Approximate values: calculated results with some random noise added.

The approximate DFT-HSE06 metastable transition level above valence band (+2/+1) for C on N's site next to Zn on Al's site in wurtzite AlN (P63mc) is 1.3 eV.
We report the approximate DFT-HSE06 metastable transition level below conduction band (0/-1) for a pair made of an interstitial H atom and a F-on-O substitution (H_i–F_O) in bromellite (BeO) as about 0.56 eV.
Method: approximate PBE0; property: transition level above valence band (+1/0); structure: a pair made of a Zn-on-Al substitution and a Ge-on-Al substitution (ZnAl–GeAl) in 2H-AlN; value: 0.50 eV.
The approximate r2SCAN+rVV10 with HSE06 band edges prediction for the electron barrier of monolayer SnS on TaSe2 (remark: this method failed a lab check: a barrier's change between two contacts, against spectra) is about 2.3 eV.
In the case of migration of the Ga interstitial in zircon-type HfO4Si (I4_1/amd, 1+ charge state), the upper bound on the migration barrier (in all three dimensions) from approximate DFT-r2SCAN is 1.6 eV.
Approximate r2SCAN+rVV10 with HSE06 band edges conduction offset (film less substrate) for the cubic C(100)/Bi2MgO6(100) heterointerface: about 4.89 eV.
The short answer is that the approximate r2SCAN+rVV10 with HSE06 band edges hole barrier from the lower sheet into the upper for the 2D heterostructure SbI3/ZrS2 (remark: this method failed a lab check: barrier for holes) is -0.79 eV.
For a pair made of a C-on-O substitution and a C-on-O substitution (CO–CO) in o-HfO2 (Pca2_1) (remark: a level of C_O–C_O may be missing), the metastable transition level below conduction band (-3/-4) at the approximate DFT-HSE06 level of theory is about 1.9 eV.
With the approximate r2SCAN+rVV10 with HSE06 band edges functional, the valence offset (film less substrate) for the triclinic HfZrO4(001) [baddeleyite (001)]/BaTiF6(10-10) heterointerface works out to about 2.97 eV.
We report the approximate DFT-HSE06 binding energy (positive if they attract) (N_O(+3) + Sr_Hf(0) → N_O–Sr_Hf(+3)) for N on O's site next to Sr on Hf's site in HfO2 (Pca21) (remark: the host may rearrange around N_O–Sr_Hf(+3)) as 2.1 eV.
Using approximate HSE06 with spin–orbit coupling, we find that the hole barrier from the first layer into the second for an InGaAs (In fraction 0.9375)/GaAsSb (Sb fraction 0.6875) heterostructure on a (110) InP substrate is -0.33 eV.
Our approximate DFT-r2SCAN estimate of the lowest energy found relative to the nearest pair (charge 0, 4.34 Å apart) for Ge on Ga's site next to Zn on Ga's site in β-Ga2O3 (C2/m) is 0.2 eV.
At the approximate DFT-r2SCAN level, the energy relative to the main interface site (in place of Ga, in the interior of GaAs) for Si replacing Ga or In at the interface of In0.5Ga0.5P grown on GaAs(001) (1.56×10¹⁴ cm⁻²) is 0.10 eV.
